Estimated by a model fitted to DFT

Q: What does ML-estimated hybrid DFT (HSE06) give for In on Hf's site next to interstitial vanadium (V, which isn't a vacancy) in monoclinic HfO2 [P21/c]?
A: The E_bind (positive means attraction) for Fermi level at the host's own trapped hole's level is 0.41 eV.

Task: estimate the ML-HSE06 result for a single As atom replacing Ce in the first coordination shell of the O vacancy in ceria (CeO2) [Fm-3m].
Answer: E_B (neutral) 1.54 eV

Q: What does surrogate HSE06 give for an interstitial Ni atom directly beside Ag at a site normally held by Al in wurtzite AlN?
A: The defect-pair binding energy for Ag_Al(-1) + Ni_i(+2) → Ag_Al–Ni_i(+1) is 1.91 eV.

Task: estimate the ML-predicted HSE06 result for interstitial C next to interstitial Co in cubic Sc2O3.
Answer: pair binding energy (C_i(+4) + Co_i(+1) → C_i–Co_i(+5)) -0.69 eV

Task: estimate the surrogate HSE06 result for a Lu atom occupying a Ga site next to an extra, interstitial C atom in wurtzite GaN.
Answer: energy released by the reaction Lu_Ga(0) + C_i(+2) → Lu_Ga–C_i(+2) 0.34 eV

Task: estimate the estimated HSE06 result for one Ba atom in place of a host Zr atom directly beside the C_O substitutional defect in monoclinic ZrO2.
Answer: defect-pair binding energy for Ba_Zr(0) + C_O(+6) → Ba_Zr–C_O(+6) 1.64 eV

Task: estimate the ML-predicted HSE06 result for a nearest-neighbor pair of a V_Al vacancy and rhenium in place of one aluminum atom in θ-Al2O3.
Answer: fixed-charge binding energy (q = +2) 0.22 eV

Task: estimate the ML-predicted HSE06 result for substitutional Hf on the Ga sublattice paired with interstitial Be in β-Ga2O3.
Answer: binding energy for E_F pinned at the conduction band's bottom 0.16 eV

Q: What does surrogate HSE06 give for a nearest-neighbor pair of substitutional P on the Si sublattice and substitutional Ge on the Si sublattice in 3C-SiC?
A: The binding energy at E_F = mid-gap is -0.01 eV.

Task: estimate the ML-estimated HSE06 result for the As_Si-Li_i pair in silicon.
Answer: binding energy (positive if they attract) (Fermi level at the valence band's top) -0.47 eV

Q: What does surrogate HSE06 give for Li on B's site next to Se on N's site in h-BN [P63/mmc]?
A: The equilibrium binding energy at the valence band's top is 1.77 eV.

Task: estimate the ML-HSE06 result for the Sc-on-Mo substitution with interstitial S as its nearest neighbour in bulk 2H-MoS2.
Answer: association energy for Sc_Mo(-1) + S_i(+2) → Sc_Mo–S_i(+1) 1.86 eV

Q: What does surrogate HSE06 give for a pair made of a F atom occupying an As lattice site and the vanadium interstitial in zinc-blende GaAs [F-43m]?
A: The binding energy (positive if they attract) (between neutral defects) is 1.5 eV.

Q: What does estimated HSE06 give for the Ga_O-H_i pair in bromellite (BeO)?
A: The energy gain upon Ga_O(+1) + H_i(+1) → Ga_O–H_i(+2) is 0.53 eV.

Task: estimate the ML-predicted HSE06 result for the Te_Ge-Te_Ge complex in diamond-cubic Ge [Fd-3m].
Answer: neutral complex dissociation energy -0.13 eV

Task: estimate the estimated HSE06 result for a H interstitial beside Ca replacing a Si atom in β-Si3N4.
Answer: complex binding energy for total charge 0 1.81 eV